Please note that all values here are machine-learned estimates of the indicated method's results, not actual calculations or measurements. Some random noise has been added.

The table lists the ML-estimated HSE06 defect binding energy (pair and separate parts all uncharged, positive means bound) for Sb substituting for Mo immediately neighbouring the O-on-S substitution in monolayer MoS2 as 0.6 eV.
[ML-estimated r2SCAN] The bulk-to-interface segregation energy for a substitutional Sn atom where TiAl meets Si(111) (remark: an idealized interface) is -0.6 eV.
In the case of interstitial Pt and a single H atom replacing S on neighbouring sites in MoS2 (P63/mmc), the defect binding energy (pair and separate parts all uncharged, positive means bound) from ML-estimated HSE06 is about 1.5 eV.
Note on the Zn_i defect next to the Se_S substitutional defect in WS2 (P63/mmc): pair dissociation energy (energy needed to split the neutral pair into isolated neutral defects) with ML-estimated HSE06 is 0.46 eV.
Within ML-estimated r2SCAN+rVV10, the interfacial work of separation for rock salt-type HfN(110) covered first with S at 1/3 monolayer coverage and then with W(110) (remark: this method has passed no lab check, and failed one on pairs that react) comes to 2.5 J/m2.
The ML-estimated r2SCAN value of the interfacial segregation energy (energy at the preferred interface site, taking the semiconductor interior as zero) for the Bi_Si substitutional defect where Ta2B (relaxed from COD 1511330) meets Si(111) (remark: an idealized interface) is -1.10 eV.
Density functional theory with ML-estimated HSE06 puts the association energy (energy released on pairing, with all species neutral) for Mg at a site normally held by Ge adjacent to Sc substituting for Ge in SiGe, ordered as zinc blende (the real alloy is random) at 0.5 eV.
The entry for a single B atom replacing Si at the boundary between Si(111) and a film of ZrPt3 (remark: an idealized interface) records the ML-estimated r2SCAN dopant segregation energy (positive if the dopant prefers the semiconductor interior to every interface site) as 0.0 eV.
Modelling one Cl atom in place of a host P atom in the first coordination shell of the Ta_In substitutional defect in zinc-blende InP with ML-estimated HSE06, one finds that the neutral-pair binding energy is 0.5 eV.
ML-estimated r2SCAN | an interstitial Cu atom at the interface of amorphous Y0.9Hf0.1O1.55 on SiGe3(001) (remark: an idealized interface; a learned potential made the glass) | segregation energy (dopant energy at the best interface site minus that inside the semiconductor) | about -1.1 eV
For reference, the ML-estimated HSE06 defect-defect binding energy for Be on the W sublattice in the first coordination shell of Ag at an interstitial site in WSe2 (P63/mmc) (remark: all defects neutral) is about 1.84 eV.
For reference, the ML-estimated HSE06 pair binding strength (energy by which the neutral pair lies below its separate neutral constituents) for the nearest-neighbour pair of Mo at a site normally held by Ti and the Na interstitial in rutile TiO2 is 2.3 eV.
The ML-estimated HSE06 functional places the interstitial detachment energy (cost of moving the added interstitial far from the cluster, all species neutral) for Nb at an interstitial site bound to the vacancy-centred Bi3V cluster in Si (Fd-3m) at 1.0 eV.
For a single N3V defect in silicon with interstitial Pd attached, we find the ML-estimated HSE06 trapping energy (energy released when the neutral cluster binds one more neutral interstitial) to be about 1.81 eV.
